an ML model of a dielectric-dependent hybrid + SOC gives the β-(AlₓIn₁₋ₓ)₂O₃ (x = 0.75)/β-AlGaO₃ heterojunction on a (2̄01) β-Al₁.₂₅Ga₀.₇₅O₃ substrate (remark: this method failed a lab check) an electron barrier from the first layer into the second of 0.0 eV.

an ML model of a dielectric-dependent hybrid + SOC gives the β-AlₓIn₁₋ₓGaO₃ (x = 0.75)/β-(AlₓGa₁₋ₓ)₂O₃ (x = 0.75) heterojunction on a (001) β-Al₀.₅In₀.₂₅Ga₁.₂₅O₃ substrate (remark: this method failed a lab check) an electron barrier from the first layer into the second of 0.8 eV.

an ML model of a dielectric-dependent hybrid + SOC predicts that β-In0.25Ga1.75O3/β-Al1.25In0.5Ga0.25O3 on β-Al0.5In0.5GaO3(001) (remark: this method failed a lab check) has an electron barrier from the first layer into the second of 0.6 eV.

an ML model of a dielectric-dependent hybrid + SOC gives PbTi0.25Ge0.75O3/SrHfO3 on Ba0.5Pb0.5SnO3(001) (remark: this method failed a lab check) an electron barrier from the first layer into the second of 2.8 eV.

an ML model of a dielectric-dependent hybrid + SOC gives the SrₓCa₁₋ₓHfO₃ (x = 0.5)/YₓBi₁₋ₓScO₃ (x = 0.5) heterojunction on a (001) AgNbO₃ substrate (remark: this method failed a lab check) an electron barrier from the first layer into the second of -0.8 eV.

an ML model of a dielectric-dependent hybrid + SOC gives the SrₓPb₁₋ₓHfO₃ (x = 0.5)/BaₓPb₁₋ₓTiO₃ (x = 0.5) heterojunction on a (001) LaGaO₃ substrate (remark: this method failed a lab check) an electron barrier from the first layer into the second of -1.4 eV.

an ML model of a dielectric-dependent hybrid + SOC predicts that β-In0.25Ga1.75O3/β-Al1.5In0.5O3 on β-AlGaO3(010) (remark: this method failed a lab check) has an electron barrier from the first layer into the second of 1.1 eV.

an ML model of a dielectric-dependent hybrid + SOC gives the Ba₀.₅Pb₀.₅Zr₀.₅Ge₀.₅O₃/BaₓSr₁₋ₓHfO₃ (x = 0.5) heterojunction on a (001) LaScO₃ substrate (remark: this method failed a lab check) an electron barrier from the first layer into the second of 0.8 eV.

an ML model of a dielectric-dependent hybrid + SOC predicts that the β-(AlₓGa₁₋ₓ)₂O₃ (x = 0.625)/β-Ga₂O₃ heterojunction on a (001) β-Al₀.₇₅In₀.₅Ga₀.₇₅O₃ substrate (remark: this method failed a lab check) has an electron barrier from the first layer into the second of -1.1 eV.

an ML model of a dielectric-dependent hybrid + SOC gives the SrGeO₃/SrSnO₃ heterojunction on a (001) SrSn₀.₂₅Ti₀.₇₅O₃ substrate (remark: this method failed a lab check) an electron barrier from the first layer into the second of 1.7 eV.

an ML model of a dielectric-dependent hybrid + SOC gives the BaₓSr₁₋ₓHfO₃ (x = 0.5)/SrHfO₃ heterojunction on a (001) SrZr₀.₇₅Ge₀.₂₅O₃ substrate (remark: this method failed a lab check) an electron barrier from the first layer into the second of 0.4 eV.

an ML model of a dielectric-dependent hybrid + SOC predicts that the LaAlₓSc₁₋ₓO₃ (x = 0.25)/Ba₀.₅Pb₀.₅Hf₀.₇₅Ge₀.₂₅O₃ heterojunction on a (001) SrZrO₃ substrate (remark: this method failed a lab check) has an electron barrier from the first layer into the second of -1.4 eV.

an ML model of a dielectric-dependent hybrid + SOC predicts that the PbTiO₃/SrZrₓSn₁₋ₓO₃ (x = 0.25) heterojunction on a (001) CaSnO₃ substrate (remark: this method failed a lab check) has an electron barrier from the first layer into the second of 1.5 eV.

an ML model of a dielectric-dependent hybrid + SOC gives the La₀.₅Y₀.₅Al₀.₅In₀.₅O₃/SrTiO₃ heterojunction on a (001) LaIn₀.₅Lu₀.₅O₃ substrate (remark: this method failed a lab check) an electron barrier from the first layer into the second of -2.1 eV.

an ML model of a dielectric-dependent hybrid + SOC gives β-Al0.5In0.5GaO3/β-Al0.25In0.5Ga1.25O3 on β-Al0.75Ga1.25O3(−201) (remark: this method failed a lab check) an electron barrier from the first layer into the second of -0.1 eV.

an ML model of a dielectric-dependent hybrid + SOC predicts that the Y₀.₅Bi₀.₅Al₀.₅Lu₀.₅O₃/CaSnO₃ heterojunction on a (001) Sr₀.₅Pb₀.₅Zr₀.₅Ti₀.₅O₃ substrate (remark: this method failed a lab check) has an electron barrier from the first layer into the second of -1.2 eV.

an ML model of a dielectric-dependent hybrid + SOC predicts that the β-(InₓGa₁₋ₓ)₂O₃ (x = 0.25)/β-AlInₓGa₁₋ₓO₃ (x = 0.5) heterojunction on a (001) β-Al₀.₅Ga₁.₅O₃ substrate (remark: this method failed a lab check) has an electron barrier from the first layer into the second of 0.5 eV.

an ML model of a dielectric-dependent hybrid + SOC gives Ba0.5Pb0.5ZrO3/PbTi0.75Ge0.25O3 on LaScO3(001) (remark: this method failed a lab check) an electron barrier from the first layer into the second of -1.4 eV.

an ML model of a dielectric-dependent hybrid + SOC predicts that the LaGaₓSc₁₋ₓO₃ (x = 0.75)/LaScO₃ heterojunction on a (001) KNbO₃ substrate (remark: this method failed a lab check) has an electron barrier from the first layer into the second of -0.1 eV.

an ML model of a dielectric-dependent hybrid + SOC predicts that the β-AlₓIn₁₋ₓGaO₃ (x = 0.75)/β-AlₓIn₁₋ₓGaO₃ (x = 0.5) heterojunction on a (010) β-Al₀.₂₅Ga₁.₇₅O₃ substrate (remark: this method failed a lab check) has an electron barrier from the first layer into the second of -0.7 eV.

an ML model of a dielectric-dependent hybrid + SOC predicts that the BiScO₃/BaZrₓGe₁₋ₓO₃ (x = 0.5) heterojunction on a (001) BaZr₀.₇₅Sn₀.₂₅O₃ substrate (remark: this method failed a lab check) has an electron barrier from the first layer into the second of 1.6 eV.

an ML model of a dielectric-dependent hybrid + SOC gives the AgNbO₃/PbHfₓGe₁₋ₓO₃ (x = 0.5) heterojunction on a (001) La₀.₅Bi₀.₅LuO₃ substrate (remark: this method failed a lab check) an electron barrier from the first layer into the second of 1.0 eV.

an ML model of a dielectric-dependent hybrid + SOC predicts that the β-AlInₓGa₁₋ₓO₃ (x = 0.25)/β-Ga₂O₃ heterojunction on a (010) β-Al₁.₅Ga₀.₅O₃ substrate (remark: this method failed a lab check) has an electron barrier from the first layer into the second of -0.6 eV.

an ML model of a dielectric-dependent hybrid + SOC gives the β-Al₀.₅In₀.₂₅Ga₁.₂₅O₃/β-(InₓGa₁₋ₓ)₂O₃ (x = 0.25) heterojunction on a (001) β-Ga₂O₃ substrate (remark: this method failed a lab check) an electron barrier from the first layer into the second of -0.5 eV.

an ML model of a dielectric-dependent hybrid + SOC predicts that the LaₓBi₁₋ₓInO₃ (x = 0.5)/PbSnO₃ heterojunction on a (001) SrZrO₃ substrate (remark: this method failed a lab check) has an electron barrier from the first layer into the second of -1.0 eV.

an ML model of a dielectric-dependent hybrid + SOC predicts that the SrSnO₃/KTaO₃ heterojunction on a (001) BiSc₀.₂₅In₀.₇₅O₃ substrate (remark: this method failed a lab check) has an electron barrier from the first layer into the second of -0.1 eV.

an ML model of a dielectric-dependent hybrid + SOC predicts that the β-Al₁.₅In₀.₂₅Ga₀.₂₅O₃/β-Al₀.₅In₀.₂₅Ga₁.₂₅O₃ heterojunction on a (001) β-Al₀.₇₅Ga₁.₂₅O₃ substrate (remark: this method failed a lab check) has an electron barrier from the first layer into the second of -0.7 eV.

an ML model of a dielectric-dependent hybrid + SOC gives Sr0.5Pb0.5HfO3/PbTiO3 on LaAlO3(001) (remark: this method failed a lab check) an electron barrier from the first layer into the second of -1.3 eV.

an ML model of a dielectric-dependent hybrid + SOC predicts that the LaAlₓIn₁₋ₓO₃ (x = 0.25)/Ba₀.₅Pb₀.₅Hf₀.₇₅Sn₀.₂₅O₃ heterojunction on a (001) SrSnO₃ substrate (remark: this method failed a lab check) has an electron barrier from the first layer into the second of -0.8 eV.

an ML model of a dielectric-dependent hybrid + SOC gives β-Ga2O3/β-Al1.25In0.5Ga0.25O3 on β-Al0.25Ga1.75O3(010) (remark: this method failed a lab check) an electron barrier from the first layer into the second of 0.4 eV.

an ML model of a dielectric-dependent hybrid + SOC gives the β-AlGaO₃/β-AlₓIn₁₋ₓGaO₃ (x = 0.5) heterojunction on a (001) β-Al₁.₅In₀.₅O₃ substrate (remark: this method failed a lab check) an electron barrier from the first layer into the second of -0.9 eV.

an ML model of a dielectric-dependent hybrid + SOC gives β-Al1.25In0.5Ga0.25O3/β-Al0.5In0.25Ga1.25O3 on β-In0.25Ga1.75O3(010) (remark: this method failed a lab check) an electron barrier from the first layer into the second of -0.2 eV.